# ML estimates for known or invented materials (not first-principles results)

| formula | symmetry | case | method | remark | result |
|---|---|---|---|---|---|
| BeSn(BO$_{3}$)$_{2}$ | R-3, #148 | - | ML-r2SCAN | - | electron effective mass in the ab plane 0.60 m0 |
| Ca3BN3 | P4/mmm | Ge on B's site, in the growth that favours it most | ML-r²SCAN with HSE06 band edges | further charges may be stable | defect formation energy of the -1 charge state for E$_{F}$ at the valence band edge 2.75 eV |